These calculated values have been blurred a little, so none is exact.

The approximate r2SCAN+rVV10 with HSE06 band edges functional places the band offset VBM(film) − VBM(substrate) for P4/nmm Bi2OS2(001) on R-3m RbHoSe2(11-20) (remark: 4f levels left out) at about -0.29 eV.
Question: For CaSO₄(100) (Cmcm) deposited on HfPdSn(110) (F4̄3m), what is the band offset VBM(film) − VBM(substrate) in approximate r2SCAN+rVV10 with HSE06 band edges? Answer: about -4.84 eV.
Estimated band offset VBM(film) − VBM(substrate) for Fd-3m La2Hf2O7(110) on Pnma Sb2S3(100) (approximate r2SCAN+rVV10 with HSE06 band edges): about -1.8 eV.
Checked the approximate r2SCAN+rVV10 with HSE06 band edges band offset VBM(film) − VBM(substrate) for BeS(110) (F4̄3m) deposited on CdSe(110) (F4̄3m) and got about -0.8 eV.
According to approximate r2SCAN+rVV10 with HSE06 band edges, the band offset VBM(film) − VBM(substrate) for InGaSb₂(001) (P4̄m2) [zincblende (100)] deposited on K₂HgO₂(001) (I4/mmm) equals about 2.96 eV.
